Wherever a method is named below, the value is a machine-learned estimate of what it would give, not a calculation or measurement. Some random noise has been added.

For Sb substituting for O paired with an interstitial Zr atom at nearest-neighbour distance in α-quartz SiO2, the pairing energy (isolated neutral defects minus neutral pair, positive if bound) at the ML-estimated HSE06 level of theory is about 4.0 eV.
Density functional theory with ML-estimated HSE06 puts the defect-defect binding energy for a pair of adjacent defects in HfZrO4 comprising substitutional Ge on the Zr site and the Zr monovacancy (remark: all defects neutral) at 0.12 eV.
In the ML-estimated HSE06 description of one Zr atom in place of a host Zn atom with one Ba atom in place of a host Zn atom as its nearest neighbour in ZnS (F-43m), the defect-pair binding energy (all species neutral, positive for attraction) is 0.78 eV.
Next is bulk 2H-WS2 containing the S monovacancy and a single Sb atom replacing W as nearest neighbours, where ML-estimated HSE06 puts the pair dissociation energy (energy needed to split the neutral pair into isolated neutral defects) at 1.6 eV.
The table lists the ML-estimated HSE06 neutral-pair binding energy (positive when the pair is more stable than its separate neutral parts) for the nearest-neighbour configuration of Li at a site normally held by Zr and the O monovacancy in Hf0.5Zr0.5O2 in hafnia's polar orthorhombic form, with Hf and Zr in alternate (001) planes as 6.8 eV.
What does ML-estimated HSE06 give for the pair binding energy (neutral charge states, negative if unbound) of substitutional Br on the O site next to Pd substituting for Ti in rutile TiO2? 3.2 eV.
Within ML-estimated HSE06, the pair binding energy (energy of the isolated neutral defects minus that of the neutral pair) for the nearest-neighbour pair of a single Hf vacancy and a single Cu atom replacing Hf in HfZrO4 (Pc) comes to -0.5 eV.
In the ML-estimated HSE06 description of the 1NN complex of Zn substituting for Ga with substitutional Pt on the Ga site in wurtzite GaN, the neutral binding energy (referenced to the two isolated neutral defects, positive if pairing is favoured) is about 0.79 eV.
Our ML-estimated HSE06 estimate of the neutral complex binding energy for the 1NN complex of the F_i defect with Sb on the Ga sublattice in GaN (P63mc) is 3.6 eV.
For a single As vacancy as a nearest neighbour of the Ta-on-B substitution in BAs, ML-estimated HSE06 gives the neutral binding energy (referenced to the two isolated neutral defects, positive if pairing is favoured) as 4.4 eV.
In the ML-estimated HSE06 description of zinc-blende ZnTe with a vacancy left by a missing Zn atom sitting right next to the Zn vacancy (remark: all defects neutral), the pair binding energy is 1.4 eV.
Going by ML-estimated HSE06, the neutral complex binding energy for a single Br atom replacing O adjacent to the H_O substitutional defect in BeO (P63mc) should be 4.3 eV.
The ML-estimated HSE06 value of the binding energy (energy released when two neutral defects form a neutral pair) for a defect pair in GaAs (F-43m) with an interstitial S atom next to the Ti_i defect is 1.62 eV.
